Surrogate-model predictions

We ran ML-HSE06 on Nb on Hf's site next to interstitial Cu in monoclinic HfO2 in P21/c and found that its binding energy (positive if they attract) (Nb_Hf(+1) + Cu_i(+2) → Nb_Hf–Cu_i(+3)) is -0.32 eV.